ZrLiRbCl6 (P-31c); ML-r2SCAN+rVV10; me* 15.0 mₑ
melt-quenched amorphous La2O3-PbO-HfO2 (molar ratio 73.9:17.4:8.7); ML-r2SCAN+rVV10 (remark: a learned potential made the glass); formation energy per atom (E_form) -3.45 eV/atom
(110) Nb2AcAgO7 surface (Pmc21), from the bulk band edges; ML-HSE; ionization potential 6.86 eV
junction between Zn0.9375Cd0.0625Se0.625Te0.375 and GaAsSb (Sb content 37.5%), strained to InP (001); ML-HSE06 + spin-orbit coupling (remark: this method failed a lab check); VBO (Zn0.9375Cd0.0625Se0.625Te0.375 − GaAs0.625Sb0.375) -0.79 eV
melt-quenched amorphous Si39As37Sb16Ga8; ML-HSE (remark: a learned potential made the glass); estimated band gap (tail states excluded) 1.71 eV
P-4m2 AlGaAs2(001) [zincblende (100)] on top of Pm-3m KTaO3(100), lattice match 2; ML-r2SCAN+rVV10 with HSE06 band edges; VBO (AlGaAs2 − KTaO3) 3.31 eV
YbAlH6Au (Cmc21); ML-r²SCAN; me* 0.67 mₑ
KNbO3/BaSn0.5Ge0.5O3 on SrZr0.5Hf0.5O3(001); an ML model of a dielectric-dependent hybrid + spin-orbit coupling (remark: this method failed a lab check); VBO (KNbO3 − BaSn0.5Ge0.5O3) 0.23 eV
1L-SnS on a Zn(0001) electrode; ML-r2SCAN+rVV10; work of adhesion W_adh for rigid separation 0.54 J/m²
amorphous Ga13Ge16S71; ML-r2SCAN+D3 (remark: a learned potential made the glass); formation energy per atom (ΔEf) -0.30 eV/atom
Cu2O(111) (cuprite type)–NiAl(110) interface; ML-r2SCAN+rVV10 with HSE06 band edges; ΦBn 0.92 eV
amorphous Ti47Si35Ge18 oxide; ML-r2SCAN+rVV10 (remark: a learned potential made the glass); material density 3.15 g/cc
Ca0.5Pb0.5SnO3/LaYO3 on PbSnO3(001); an ML model of a dielectric-dependent hybrid + spin-orbit coupling (remark: this method failed a lab check); CBO (LaYO3 − Ca0.5Pb0.5SnO3) 3.02 eV
(105) CoCrB8 surface (P21212); ML-r²SCAN; hydrogen adsorption energy calculated with the r²SCAN functional -0.82 eV
Ru4Cu2BaO13 (Imma); ML-HSE; estimated Eg 0.77 eV
AlSn2Ti5 (I4/mcm); ML-r²SCAN; formation energy per atom -0.36 eV/atom